Surrogate-model predictions

surrogate r2SCAN+rVV10 predicts that the hexagonal V2AlC(0001)/cubic LaNi2(100) interface has a W_sep of 3.65 J/m².

surrogate r2SCAN+rVV10 gives the fcc Pt(100)/trigonal SiTe2(10-10) interface a W_sep of 3.01 J/m².

surrogate r2SCAN+rVV10 gives the orthorhombic TiSi(210)/cubic K2PtCl6(100) interface (remark: this method failed a lab check: work of separation) a W_sep of 0.5 J/m².

surrogate r2SCAN+rVV10 predicts that the bcc Mo(111)/cubic AlP(111)A interface (remark: this method failed a lab check: work of separation) has a W_sep of 3.59 J/m².

surrogate r2SCAN+rVV10 predicts that the cubic YPd3(111)/rhombohedral CaPtF6(01-12) interface (remark: this method failed a lab check: work of separation) has a W_sep of 1.31 J/m².

surrogate r2SCAN+rVV10 gives the hexagonal MoN(11-20)/cubic TlBr(110) interface (remark: this method failed a lab check: work of separation) a W_sep of 1.2 J/m².

surrogate r2SCAN+rVV10 gives the hexagonal LaCu2(10-11)/cubic TaC(100) interface a W_sep of 2.05 J/m².

surrogate r2SCAN+rVV10 predicts that Pm-3m Sr3BiN(110) on Pnnm OsAs2(010) has a W_sep of 0.99 J/m².